Machine-learning estimates, not calculations

Crystal & Functional & Remark & Interface separation energy [J m⁻²] \\
\hline
P6$_3$/mcm Zr$_5$Ge$_3$(10$\bar{1}$0) with a P$\bar{3}$m1 Ta$_2$C(01$\bar{1}$1) overlayer & surrogate r2SCAN+rVV10 & - & 3.6 \\
Pm$\bar{3}$m Fe$_4$N(100) with an I4/mmm La$_2$BiO$_2$(101) overlayer & surrogate r2SCAN+rVV10 & - & 2.08 \\
P-3m1 PtSe2(0001) on P-6m2 WN(0001) & surrogate r2SCAN+rVV10 & - & 1.95 \\
Pm-3m PdCu3(110) on Fd-3m Si(111) & surrogate r2SCAN+rVV10 & this method failed a lab check: work of separation & 3.18 \\
Fm$\bar{3}$m Ar(100) with a Fm$\bar{3}$m Ir(111) overlayer & surrogate r2SCAN+rVV10 & this method failed a lab check: work of separation & 0.25 \\
Fm$\bar{3}$m NbN(100) with a Fm$\bar{3}$m ScAs(100) overlayer & surrogate r2SCAN+rVV10 & - & 1.41 \\
Cmcm TiSi$_2$(010) with a Pm$\bar{3}$m YMg(100) overlayer & surrogate r2SCAN+rVV10 & - & 3.02 \\
P6$_3$/mmc Ti$_2$GaC(0001) with a Pm$\bar{3}$m ScPd$_3$(100) overlayer & surrogate r2SCAN+rVV10 & - & 4.61 \\
P6$_3$/mmc ZrNi$_3$(0001) with a Fd$\bar{3}$m PrMg$_2$(100) overlayer & surrogate r2SCAN+rVV10 & - & 2.9 \\
I41/amd Mo2N(100) on P-6m2 ZrTe(11-20) & surrogate r2SCAN+rVV10 & - & 2.05 \\
Pbcn CaB$_2$O$_4$(001) with a P4$_2$/mnm MgH$_2$(100) overlayer & surrogate r2SCAN+rVV10 & - & 0.42 \\
I$\bar{4}$2d CuInS$_2$(110) with a P2$_1$/m ZrTe$_3$(10$\bar{1}$) overlayer & surrogate r2SCAN+rVV10 & this method failed a lab check: work of separation & 0.62 \\
R$\bar{3}$m GeSb$_2$Te$_4$(0001) with a P$\bar{3}$c1 Mg$_4$Nb$_2$O$_9$(0001) overlayer & surrogate r2SCAN+rVV10 & - & 0.5 \\
Pnma Cd$_2$GeAs$_4$(100) with a Pmn2$_1$ TaIrTe$_4$(001) overlayer & surrogate r2SCAN+rVV10 & this method failed a lab check: work of separation & 0.48 \\
I4/mcm Hf$_2$Si(101) with a Fd$\bar{3}$m LuIr$_2$(100) overlayer & surrogate r2SCAN+rVV10 & - & 4.4 \\
Pnma TiSi(110) with a P6$_3$/mmc Cd(0001) overlayer & surrogate r2SCAN+rVV10 & - & 1.45 \\
Fm$\bar{3}$m RbI(110) with a Cmcm ScGe(111) overlayer & surrogate r2SCAN+rVV10 & this method failed a lab check: work of separation & 0.36 \\
Pm-3m ScRh3(110) on Fm-3m PbTe(110) & surrogate r2SCAN+rVV10 & this method failed a lab check: work of separation & 2.01 \\
I4/mmm BaO$_2$(001) with an I4/mmm Tb$_2$O$_2$Te(102) overlayer & surrogate r2SCAN+rVV10 & - & 0.93 \\
Fm$\bar{3}$m GeTe(110) with a P6$_3$/mmc Zr(0001) overlayer & surrogate r2SCAN+rVV10 & this method failed a lab check: work of separation & 2.4 \\
I4/mmm SrO$_2$(001) with a Pm$\bar{3}$m CsPbF$_3$(100) overlayer & surrogate r2SCAN+rVV10 & - & 0.55 \\
Pnnm CrB4(101) on P63/mmc NiSb(10-10) & surrogate r2SCAN+rVV10 & - & 1.64 \\
Fm-3m Au(111) on P63/mmc V2AlC(0001) & surrogate r2SCAN+rVV10 & - & 4.35 \\
Pnma LaYO$_3$(110) with a Pm$\bar{3}$m LaPd$_3$(110) overlayer & surrogate r2SCAN+rVV10 & this method failed a lab check: work of separation & 1.44 \\